ML-DFT-r2SCAN gives Cu₂AgIn (space group Imm2, no. 44) a highest plasma frequency ω_p in any direction of 8.48 eV.

ML-DFT-r2SCAN predicts that Ca₂Ag₃Ge₃ (space group Pmmm, no. 47) has a highest plasma frequency ω_p in any direction of 5.49 eV.

ML-DFT-r2SCAN gives Hg₄ZnIn₂ (space group C2/m, no. 12) a highest plasma frequency ω_p in any direction of 7.75 eV.

ML-DFT-r2SCAN predicts that GaZr₃Ru₄ (space group P3, no. 143) has a highest plasma frequency ω_p in any direction of 3.65 eV.

ML-DFT-r2SCAN predicts that Bi₃Fe₃Si (space group C2/m, no. 12) has a highest plasma frequency ω_p in any direction of 3.70 eV.

ML-DFT-r2SCAN predicts that Li₄BAsPd₂ (space group I4̄m2, no. 119) has a highest plasma frequency ω_p in any direction of 4.98 eV.

ML-DFT-r2SCAN gives Cr₂CoRh₆ (space group Fmmm, no. 69) a highest plasma frequency ω_p in any direction of 5.32 eV.

ML-DFT-r2SCAN gives LaHfMo₁₀ (space group Pmmm, no. 47) a highest plasma frequency ω_p in any direction of 5.36 eV.

ML-DFT-r2SCAN gives TiGeCu (space group Amm2, no. 38) a highest plasma frequency ω_p in any direction of 3.19 eV.

ML-DFT-r2SCAN gives Co9Pt2Ge (space group P4/mmm) a highest plasma frequency ω_p in any direction of 5.13 eV.

ML-DFT-r2SCAN gives Zr₈NbSi₇Ni₂Rh₁₄ (space group P4/mmm, no. 123) a highest plasma frequency ω_p in any direction of 3.37 eV.

ML-DFT-r2SCAN gives Cd₂Mo₃Cr (space group R3̄m, no. 166) a highest plasma frequency ω_p in any direction of 3.82 eV.

ML-DFT-r2SCAN predicts that Y₄Sn₃Zn (space group R3̄m, no. 166) has a highest plasma frequency ω_p in any direction of 2.84 eV.

ML-DFT-r2SCAN gives ordered Ni₂Ge₀.₅Sn₀.₅Sb (space group I4/mmm, no. 139) a highest plasma frequency ω_p in any direction of 5.99 eV.

ML-DFT-r2SCAN gives Sr3In2AsSi (space group Imm2) a highest plasma frequency ω_p in any direction of 3.39 eV.

ML-DFT-r2SCAN predicts that Fe₂NiTe₃RhSe (space group Cm, no. 8) has a highest plasma frequency ω_p in any direction of 2.01 eV.